Surrogate-model predictions

Formula	Functional	Remark	Work of separation W_sep [J m⁻²]
hcp thallium(10-10) with an α-W(110) overlayer	ML-predicted r2SCAN+rVV10	-	2.12
tetragonal AgIn5Se8(001) with a cubic scandium trialuminide (100) overlayer	ML-predicted r2SCAN+rVV10	this method failed a lab check: work of separation	1.24
rhombohedral nickel carbide (10-14) with a hexagonal ruthenium(10-10) overlayer	ML-predicted r2SCAN+rVV10	-	4.5
cubic SrHg(100) with a hexagonal tungsten carbide (11-20) overlayer	ML-predicted r2SCAN+rVV10	-	2.17